Approximate values from a learned model for materials that may not exist (not simulated directly):

ML-DFT (r2SCAN) gives Ge4Ni3Ru (space group Pm) an incompressibility of 159 GPa.
an ML model of a dielectric-dependent hybrid + SOC predicts that LaScO3/Ba0.5Ca0.5ZrO3 on La0.5Y0.5Al0.5Lu0.5O3(001) (remark: this method failed a lab check) has a valence band offset of LaScO3 with respect to Ba0.5Ca0.5ZrO3 of 0.6 eV.
ML-RPBE predicts that the (010) surface of C3HfMo2 (space group Pnma) has an energy of hydrogen adsorption with the revised Perdew–Burke–Ernzerhof (RPBE) functional of -0.2 eV.
ML-DFT (r2SCAN) predicts that the a-SiO2/a-HfO2 heterostructure with a ternary oxide interlayer of 75 cation% Dy and 25 cation% Ge (remark: a learned potential made the glass; this method failed a lab check; the HfO2 is largely crystalline) has a ΔV_th of -0.31 V.
ML-hybrid DFT (HSE06) gives amorphous Y44Si43Ru13 oxide (remark: a learned potential made the glass) an estimated bandgap with tail states of 4.5 eV.
ML-DFT (r2SCAN) predicts that PtAs2O6 (space group P-31m) has an estimated bandgap energy of 1.0 eV.
ML-DFT (r2SCAN) gives Gd2SnSr (space group Cmcm) an estimated bandgap energy of 0.0 eV.
ML-r2SCAN+U and HSE06 predicts that Ba15Cu8O48PbW8 (space group Pm) has a static relative permittivity of 33.
ML-HSEsol gives AlPTeZn (space group R3m) (remark: without LO-TO splitting) a top zone-centre optical mode of 422 cm^-1.
ML-r2SCAN+U predicts that HgO3V (space group Pnma) (temperature: 300 K) has a monoisotopic lattice thermal conductivity of 1.9 W/m·K.
ML-r2SCAN+rVV10 with HSE06 band edges predicts that Fm-3m BaSe(100)/R-3m RbLaO2(10-14) has a valence band offset of BaSe with respect to RbLaO2 of 0.7 eV.
ML-r2SCAN with hybrid band edges predicts that the interface between a-Pr0.8Hf0.2O0.97N0.42 and 4H-SiC (remark: a learned potential made the glass; this method failed a lab check; 4f levels left out) has a ΔE_c (Pr0.8Hf0.2O0.97N0.42 minus 4H-SiC) of -0.2 eV.
ML-r2SCAN+U gives B2CuGeO6 (space group P1) a hole effective mass of 8 mₑ.
ML-DFT-PBEsol gives Hf2MgO5 (space group Cmcm) a formation energy of -3.3 eV/atom.
ML-r2SCAN+rVV10 predicts that BaMnS3Sr (space group Cmcm) has an effective mass of electrons of 0.6 mₑ.
ML-DFT (r2SCAN) gives the (211) surface of CoRu2B2 (space group P4/mbm) a vacuum work function of 4.9 eV.
ML-DFT (r2SCAN) predicts that a film of crystalline CuRh on a-Al2O3 (remark: a learned potential made the glass; this method failed a lab check) has a Φ_m,eff of 5.0 eV.
ML-DFT (r2SCAN) gives the (110) surface of zinc-blende lithium bromide a valence band maximum below the vacuum level of 7.4 eV.
ML-DFT (r2SCAN) gives PtBe4Ti (space group R-3m) an electron-phonon resistivity at 300 K of 24 μΩ cm.
ML-r2SCAN+U gives Sr3CaV2As2O12 (space group Cm) a shear modulus G of 33 GPa.
ML-DFT (r2SCAN) gives Cd2HgS9Te3 (space group R32) a shear modulus G of 11 GPa.
ML-r2SCAN+rVV10 gives Os(0001) on AlF3(11−20) (rhombohedral trifluoride structure) (remark: this method failed a lab check) a reversible work per unit area to separate the interface into two free surfaces of 0.3 J/m².
ML-hybrid DFT (HSE06) gives potassium tin iodide (KSnI3) (space group Cmcm) an estimated bandgap energy of 2.1 eV.
ML-r2SCAN+rVV10 gives a P21/m MoTe2(001)/Pnma CaSc2O4(001) junction (remark: this method failed a lab check) a work per unit area to separate the interface into two free surfaces of 0.4 J/m².
ML-r2SCAN with HSE06 band edges predicts that the interface between PdBi2 and H-terminated diamond(110) (remark: this method failed a lab check) has an n-type barrier height of 4.9 eV.
ML-r2SCAN with HSE06 band edges gives the interface between MnSb and 6H-SiC(000-1) (remark: this method failed a lab check) an n-type barrier height of 1.3 eV.
ML-DFT (r2SCAN) predicts that melt-quenched amorphous HfLaTaOxNy (Hf:La:Ta = 77:13:10, O:N = 47:53) (remark: a learned potential made the glass) has a static dielectric constant of 26.
ML-HSE06 + SOC predicts that a GaAsSb (Sb content 93.75%)/HgCdTe (Hg content 50%) heterostructure, coherently strained to (001)-oriented GaSb (remark: this method failed a lab check) has a conduction band offset of Hg0.5Cd0.5Te with respect to GaAs0.0625Sb0.9375 of -0.3 eV.
ML-DFT (r2SCAN) gives BaCeMnS3 (space group Cmcm) a ħω_p of 1.1 eV.
ML-r2SCAN+rVV10 predicts that Rb3Re2NP10 (space group I4/mmm) has an effective mass of electrons of 2.1 mₑ.
ML-DFT (r2SCAN) predicts that the neutral tellurium vacancy (V_Te) in ordered ZnTe0.2Se0.8 (space group I-4m2) (Te-rich) has a formation energy of 3.0 eV.
ML-HSE06 + SOC gives a GaPSb (Sb content 37.5%)/SiGe (Ge content 18.75%) heterostructure, coherently strained to (001)-oriented Si0.5Ge0.5 (remark: this method failed a lab check) a valence band offset of GaP0.625Sb0.375 with respect to Si0.8125Ge0.1875 of 0.5 eV.